Estimated by a model fitted to DFT

Ta (110) (Im-3m)/CuAl2 (101) (I4/mcm)
functional: ML-estimated r2SCAN+rVV10
ideal work of separation: 3.75 J m-2

Ir (111) (Fm-3m)/PtCoO2 (01-12) (R-3m)
functional: ML-estimated r2SCAN+rVV10
ideal work of separation: 2.86 J m-2

Pbcn W2C(010) on I4/mmm NbPd3(001)
functional: ML-estimated r2SCAN+rVV10
ideal work of separation: 4.93 J m-2

Co (10-10) (P63/mmc)/CaCO3 (10-14) (R-3c)
functional: ML-estimated r2SCAN+rVV10
remark: this method failed a lab check: work of separation
ideal work of separation: 1.16 J m-2

Sr2SnS4 (100) (Ama2)/LaAlO3 (10-14) (R-3c)
functional: ML-estimated r2SCAN+rVV10
ideal work of separation: 0.79 J m-2

In (110) (I4/mmm)/SiO2 (001) (P41212)
functional: ML-estimated r2SCAN+rVV10
remark: this method failed a lab check: work of separation
ideal work of separation: 1.18 J m-2

ZrC (100) (Fm-3m)/Pt (100) (Fm-3m)
functional: ML-estimated r2SCAN+rVV10
ideal work of separation: 3.97 J m-2

P6/mmm TaB2(10-11) on R-3m Sr2NI(10-14)
functional: ML-estimated r2SCAN+rVV10
remark: this method failed a lab check: work of separation
ideal work of separation: 0.86 J m-2